{"formula": "Pt3Tc on amorphous HfO2", "xc": "ML-r²SCAN", "remark": "a learned potential made the glass; this method failed a lab check", "effective work function (EWF) [eV]": 4.83}
{"formula": "amorphous hafnium oxide–HfMo interface, with 4.5 O/nm² at the interface", "xc": "ML-r²SCAN", "remark": "a learned potential made the glass; this method failed a lab check", "effective work function (EWF) [eV]": 3.73}
{"formula": "amorphous hafnium oxide–Ba₃Sn interface", "xc": "ML-r²SCAN", "remark": "a learned potential made the glass; this method failed a lab check", "effective work function (EWF) [eV]": 3.22}
{"formula": "amorphous hafnium oxide–largely disordered CrHf interface", "xc": "ML-r²SCAN", "remark": "a learned potential made the glass; this method failed a lab check", "effective work function (EWF) [eV]": 3.56}
{"formula": "amorphous silica–AlLa interface", "xc": "ML-r²SCAN", "remark": "a learned potential made the glass; this method failed a lab check", "effective work function (EWF) [eV]": 3.09}
{"formula": "crystalline YAlN2 on amorphous Al2O3", "xc": "ML-r²SCAN", "remark": "a learned potential made the glass; this method failed a lab check", "effective work function (EWF) [eV]": 3.51}
{"formula": "amorphous alumina–Pt₃La interface, with 7 O/nm² at the interface", "xc": "ML-r²SCAN", "remark": "a learned potential made the glass; this method failed a lab check", "effective work function (EWF) [eV]": 5.09}
{"formula": "amorphous zirconia–NiIr interface", "xc": "ML-r²SCAN", "remark": "a learned potential made the glass; this method failed a lab check", "effective work function (EWF) [eV]": 4.63}
{"formula": "crystalline RuRe on amorphous Al2O3 with 4.5 O/nm² between them", "xc": "ML-r²SCAN", "remark": "a learned potential made the glass; this method failed a lab check", "effective work function (EWF) [eV]": 5.14}
{"formula": "amorphous alumina–largely disordered CaMg interface", "xc": "ML-r²SCAN", "remark": "a learned potential made the glass; this method failed a lab check", "effective work function (EWF) [eV]": 3.17}
{"formula": "amorphous hafnium oxide–largely disordered Sc₃V interface, with 4.5 O/nm² at the interface", "xc": "ML-r²SCAN", "remark": "a learned potential made the glass; this method failed a lab check", "effective work function (EWF) [eV]": 3.42}
{"formula": "amorphous silica–Ru₃Hf interface", "xc": "ML-r²SCAN", "remark": "a learned potential made the glass; this method failed a lab check", "effective work function (EWF) [eV]": 4.17}
{"formula": "amorphous zirconia–Ir₃Ti interface", "xc": "ML-r²SCAN", "remark": "a learned potential made the glass; this method failed a lab check", "effective work function (EWF) [eV]": 4.57}
{"formula": "amorphous hafnium oxide–Zr₃Sb interface", "xc": "ML-r²SCAN", "remark": "a learned potential made the glass; this method failed a lab check", "effective work function (EWF) [eV]": 3.48}
{"formula": "largely disordered CdTc on amorphous HfSiO4", "xc": "ML-r²SCAN", "remark": "a learned potential made the glass; this method failed a lab check", "effective work function (EWF) [eV]": 4.13}
{"formula": "amorphous alumina–crystalline Os₃TiC₄ interface", "xc": "ML-r²SCAN", "remark": "a learned potential made the glass; this method failed a lab check", "effective work function (EWF) [eV]": 4.45}